# Values estimated by a neural network for materials that may not exist (not simulated directly)

At the ML-r2SCAN+rVV10 level, amorphous S91Si9 oxide (remark: a learned potential made the glass) shows an energy of formation of -1.74 eV atom⁻¹.
At the ML-r2SCAN+rVV10 level, Si-B-O-N glass (cation ratio Si:B = 69:31, N/(N+O) = 0.39) (remark: a learned potential made the glass) shows an energy of formation of -2.03 eV atom⁻¹.
At the ML-r2SCAN+rVV10 level, Si-La-Al-O-N glass (cation ratio Si:La:Al = 82:12:6, N/(N+O) = 0.53) (remark: a learned potential made the glass) shows an energy of formation of -2.01 eV atom⁻¹.
At the ML-r2SCAN+rVV10 level, Ge–Te–Se glass (35 at.% Ge, 25 at.% Te and 40 at.% Se) (remark: a learned potential made the glass) shows an energy of formation of -0.09 eV atom⁻¹.
According to ML-r2SCAN+rVV10, amorphous In22Si6Te72 (remark: a learned potential made the glass) has an energy of formation of -0.14 eV atom⁻¹.
At the ML-r2SCAN+rVV10 level, Sn0.65In0.24Si0.07Zn0.04Ox glass (remark: a learned potential made the glass) shows an energy of formation of -1.83 eV atom⁻¹.
According to ML-r2SCAN+rVV10, Ga0.31In0.3Si0.3Zn0.09Ox glass (remark: a learned potential made the glass) has an energy of formation of -2.22 eV atom⁻¹.
According to ML-r2SCAN+rVV10, B-Si-O-N glass (cation ratio B:Si = 59:41, N/(N+O) = 0.06) (remark: a learned potential made the glass) has an energy of formation of -2.59 eV atom⁻¹.
At the ML-r2SCAN+rVV10 level, amorphous Mo59Si25H16 at 2.901 g/cm³ (remark: a learned potential made the glass) shows an energy of formation of 0.20 eV atom⁻¹.
According to ML-r2SCAN+rVV10, amorphous Zn82Si18 oxide (remark: a learned potential made the glass) has an energy of formation of -1.90 eV atom⁻¹.
At the ML-r2SCAN+rVV10 level, Ga–Ag–Si–S glass (12 at.% Ga, 8 at.% Ag, 16 at.% Si and 64 at.% S) (remark: a learned potential made the glass) shows an energy of formation of -0.49 eV atom⁻¹.
At the ML-r2SCAN+rVV10 level, Si0.59Y0.25Zn0.16Ox glass (remark: a learned potential made the glass) shows an energy of formation of -3.03 eV atom⁻¹.
At the ML-r2SCAN+rVV10 level, Hf0.61Bi0.2Ba0.19Ox glass (remark: a learned potential made the glass) shows an energy of formation of -3.22 eV atom⁻¹.
According to ML-r2SCAN+rVV10, HfTaLaOx glass (Hf:Ta:La = 82:11:7) (remark: a learned potential made the glass) has an energy of formation of -3.67 eV atom⁻¹.
At the ML-r2SCAN+rVV10 level, amorphous Al54Si38Sc8 oxynitride with 30% N (remark: a learned potential made the glass) shows an energy of formation of -2.54 eV atom⁻¹.
At the ML-r2SCAN level, non-crystalline Fe–Ta–Co–Ni (54 at.% Fe, 20 at.% Ta, 13 at.% Co and 13 at.% Ni) (remark: a learned potential made the glass) shows an energy of formation of 0.07 eV atom⁻¹.
At the ML-r2SCAN+rVV10 level, amorphous Hf59Mg23Si18 oxynitride with 76% N (remark: a learned potential made the glass) shows an energy of formation of -1.93 eV atom⁻¹.
According to ML-r2SCAN+rVV10, amorphous Ge31Si12Te57 (remark: a learned potential made the glass) has an energy of formation of 0.06 eV atom⁻¹.
According to ML-r2SCAN+rVV10, Si0.65Mg0.31Al0.04Ox glass (remark: a learned potential made the glass) has an energy of formation of -2.98 eV atom⁻¹.
At the ML-r2SCAN+rVV10 level, La0.69Mg0.16Hf0.15Ox glass (remark: a learned potential made the glass) shows an energy of formation of -3.58 eV atom⁻¹.
At the ML-r2SCAN level, non-crystalline Fe–Zn–B (81 at.% Fe, 7 at.% Zn and 12 at.% B) (remark: a learned potential made the glass) shows an energy of formation of 0.08 eV atom⁻¹.
According to ML-r2SCAN+rVV10, Sb–Te–Se glass (45 at.% Sb, 7 at.% Te and 48 at.% Se) (remark: a learned potential made the glass) has an energy of formation of -0.13 eV atom⁻¹.
According to ML-r2SCAN+rVV10, Ge–Si–As glass (27 at.% Ge, 28 at.% Si and 45 at.% As) (remark: a learned potential made the glass) has an energy of formation of 0.04 eV atom⁻¹.
At the ML-r2SCAN level, amorphous Cr80P15Ga5 (remark: a learned potential made the glass) shows an energy of formation of 0.15 eV atom⁻¹.
At the ML-r2SCAN+rVV10 level, Hf0.4Si0.27Ge0.2B0.13Ox glass (remark: a learned potential made the glass) shows an energy of formation of -2.93 eV atom⁻¹.
According to ML-r2SCAN+rVV10, Si-Mg-O-N glass (cation ratio Si:Mg = 83:17, N/(N+O) = 0.39) (remark: a learned potential made the glass) has an energy of formation of -2.15 eV atom⁻¹.
According to ML-r2SCAN+rVV10, amorphous Sn65Hf28Tl7 oxide (remark: a learned potential made the glass) has an energy of formation of -2.30 eV atom⁻¹.
At the ML-r2SCAN+rVV10 level, amorphous Si46Zr29B18Ca7 oxynitride with 26% N (remark: a learned potential made the glass) shows an energy of formation of -2.58 eV atom⁻¹.
According to ML-r2SCAN, W–Hf–B glass (43 at.% W, 8 at.% Hf and 49 at.% B) (remark: a learned potential made the glass) has an energy of formation of -0.09 eV atom⁻¹.
At the ML-r2SCAN+rVV10 level, Zr0.68Mg0.32Ox glass (remark: a learned potential made the glass) shows an energy of formation of -3.48 eV atom⁻¹.
According to ML-r2SCAN+rVV10, Al–Se–S glass (51 at.% Al, 46 at.% Se and 3 at.% S) (remark: a learned potential made the glass) has an energy of formation of -0.83 eV atom⁻¹.
According to ML-r2SCAN+rVV10, B-Si-Y-O-N glass (cation ratio B:Si:Y = 34:34:32, N/(N+O) = 0.32) (remark: a learned potential made the glass) has an energy of formation of -2.52 eV atom⁻¹.